Wherever a method is named below, the value is a machine-learned estimate of what it would give, not a calculation or measurement. Some random noise has been added.

Applied to In occupying one Zn site in the first coordination shell of B at a site normally held by Zn in zinc-blende ZnS, ML-predicted HSE06 gives the defect-pair binding energy (all species neutral, positive for attraction) as 0.7 eV.
System: Te occupying one O site as a nearest neighbour of substitutional Bi on the Sc site in bixbyite Sc2O3 (remark: all defects neutral); functional: ML-predicted HSE06; pair binding energy: about 0.00 eV.
Our ML-predicted HSE06 estimate of the binding energy (cost of moving the two defects far apart, all species neutral) for a single C interstitial next to a single Sr atom replacing Al in zinc-blende AlAs is 1.8 eV.
We report the ML-predicted HSE06 defect-pair binding energy (all species neutral, positive for attraction) for the 1NN complex of a single O interstitial with the B_i defect in InP as 3.06 eV.
